# Values estimated by a neural network for possibly hypothetical materials (not first-principles results)

formula	space group	theory	low-frequency dielectric constant
MgGa4As4Se	Cm	ML-r2SCANh	11.3
Na6TlSb3Pb4O16	R3m	ML-r2SCAN+U and HSE06	20.1
KRbSc6O10 (potassium rubidium scandium oxide)	Pnn2	ML-r2SCAN meta-GGA	16.3
NaSr2Fe2N3 (sodium strontium iron nitride)	C2/c	ML-r2SCAN and HSE06	13.2
CuC4NH3I	P-1	ML-r2SCAN and r2SCAN+rVV10	5.01
potassium trivanadate	Pc	ML-r2SCAN+U and HSE06	17.2
Gd4W4GeO20	I4_1/a	ML-r2SCAN, with HSE06's ε∞	14.0
LaGaN2 (lanthanum gallium nitride)	Pbca	ML-r2SCANh	28.6
Li6O2(O2)	P3_112	ML-r2SCANh	7.8
K6PtCl4OF4	P-1	ML-r2SCAN meta-GGA	5.52
Sr3GaSb3 (strontium gallium antimonide)	Pnma	ML-r2SCAN and r2SCAN+rVV10	17.3
SrLa2CoO6 (strontium lanthanum cobalt oxide)	P2_1/c	ML-r2SCAN+U	22.7
Ca2CrRe2O12	C2/c	ML-r2SCAN+U and r2SCAN+U+rVV10	7.3
HgCdTe2 (mercury cadmium telluride)	Pbam	ML-r2SCAN and r2SCAN+rVV10	14.8
CuFeSe4O10	Pnc2	ML-r2SCAN+U and HSE06	10.4
KCa5Hf5NbO18	Pmmm	ML-r2SCAN meta-GGA	43.0